Estimates from a network trained on simulations for possibly hypothetical materials.

Calculations on InLa3Pt (C2/m, No. 12) with ML-DFT (r2SCAN) yield a predicted VBM–CBM gap of 0.00 eV.
With ML-HSE06 with spin–orbit coupling, we obtain for In0.75Al0.25P/In0.375Al0.25Ga0.375As on InP(001) (remark: this method failed a lab check) a conduction band step from In0.75Al0.25P to In0.375Al0.25Ga0.375As of -0.35 eV.
Calculations on a vacant As site in As2BaMg2 (P-3m1, No. 164) with ML-DD-RSH-CAM (remark: further charges may be stable) yield a (0/+) donor level above the valence band of 1.86 eV.
With ML-r2SCAN+rVV10, we obtain for C25H35NO4 (P1) a conduction-band effective mass of 11.1 mₑ.
Calculations on AsF3MnNaO3 (P21, No. 4) with ML-r2SCAN+U yield a hole mass of 7.5 mₑ.
Calculations on Ir3Pt3Ti2 (Pmmm, No. 47) with ML-DFT (r2SCAN) yield a formation energy per atom of -0.86 eV/atom.
With ML-DFT (r2SCAN), we obtain for Ca2F2O2(31-1) surface (C2/m, No. 12) a VBM depth below vacuum of 5.08 eV.
Calculations on cubic copper(I) chloride (110) on C40 niobium digermanide (0001) with ML-r2SCAN+rVV10 (remark: this method failed a lab check) yield a work of separation of 1.21 J m⁻².
With an ML model of a dielectric-dependent hybrid with spin–orbit coupling, we obtain for the SrxPb1−xHfO3 (x = 0.5)/potassium tantalate heterojunction, coherently strained to (001)-oriented SrTiO3 (remark: this method failed a lab check) a valence band step from KTaO3 to Sr0.5Pb0.5HfO3 of 1.20 eV.
Calculations on P4/mmm NbIr(100) on I41/amd TiO2(112) with ML-r2SCAN+rVV10 with HSE06 band edges (remark: this method failed a lab check) yield an electron injection barrier of 0.21 eV.
Calculations on Ba2Mn2Ga7Pd3Au (C222) with ML-DFT (r2SCAN) yield a predicted VBM–CBM gap of 0.00 eV.
With ML-hybrid DFT (HSE06), we obtain for GeHfLi4O6 (Pmn21, No. 31) a predicted VBM–CBM gap of 5.90 eV.